Estimated by a model fitted to DFT

Q: What does ML-estimated r²SCAN+rVV10 give for the cubic Nb₃Au(100)/hexagonal Ti₂InN(0001) interface?
A: The separation work is 4.6 J m-2.

Q: What does ML-estimated r²SCAN+rVV10 give for the tetragonal ZnCN₂(100)/cubic CaS(100) interface?
A: The separation work is 0.6 J m-2.

Task: estimate the ML-estimated r²SCAN+rVV10 result for I4/mmm In(110) on Fm-3m RbBr(110) (remark: this method failed a lab check: work of separation).
Answer: separation work 0.3 J m-2

Task: estimate the ML-estimated r²SCAN+rVV10 result for the hexagonal Ru(101̄1)/orthorhombic Pd₃B(001) interface.
Answer: separation work 3.9 J m-2

Task: estimate the ML-estimated r²SCAN+rVV10 result for the hexagonal YSi₂(101̄1)/rhombohedral Sb₂Te₂Se(0001) interface (remark: this method failed a lab check: work of separation).
Answer: separation work 0.4 J m-2

Task: estimate the ML-estimated r²SCAN+rVV10 result for the orthorhombic BaTiO₃(010)/cubic RbAu(110) interface.
Answer: separation work 0.9 J m-2

Q: What does ML-estimated r²SCAN+rVV10 give for Pm-3m PaIr3(111) on Pm-3m SmRh(110)?
A: The separation work is 3.6 J m-2.

Task: estimate the ML-estimated r²SCAN+rVV10 result for V(110) on TaN-ended TaN(0001) (ε-TaN structure) (remark: this method has passed no lab check, and failed one on pairs that react).
Answer: ideal work of separation (W_sep) 4.8 J m-2

Q: What does ML-estimated r²SCAN+rVV10 give for the rhombohedral Bi(011̄2)/tetragonal In(101) interface?
A: The separation work is 0.8 J m-2.

Task: estimate the ML-estimated r²SCAN+rVV10 result for Im-3m Mo(110) on P6/mmm YSi2(10-11).
Answer: separation work 3.6 J m-2

Task: estimate the ML-estimated r²SCAN+rVV10 result for the tetragonal CoSn₂(101)/trigonal Hf₂N₂S(0001) interface (remark: this method failed a lab check: work of separation).
Answer: separation work 0.8 J m-2

Q: What does ML-estimated r²SCAN+rVV10 give for the hexagonal RhTe(101̄0)/tetragonal SrHCl(001) interface (remark: this method failed a lab check: work of separation)?
A: The separation work is 0.2 J m-2.

Task: estimate the ML-estimated r²SCAN+rVV10 result for Ir(001)/CaF₂(110) (remark: this method failed a lab check: a work of adhesion's change between two substrates).
Answer: ideal work of separation (W_sep) 0.6 J m-2

Task: estimate the ML-estimated r²SCAN+rVV10 result for the tetragonal V₃S(100)/orthorhombic YF₃(010) interface (remark: this method failed a lab check: work of separation).
Answer: separation work 0.8 J m-2

Q: What does ML-estimated r²SCAN+rVV10 give for the tetragonal MoO₂(101)/hexagonal Ti₃Al(0001) interface?
A: The separation work is 4.4 J m-2.

Q: What does ML-estimated r²SCAN+rVV10 give for the hexagonal ZrB₂(101̄1)/trigonal Mg₃Sb₂(011̄1) interface (remark: this method failed a lab check: work of separation)?
A: The separation work is 1.3 J m-2.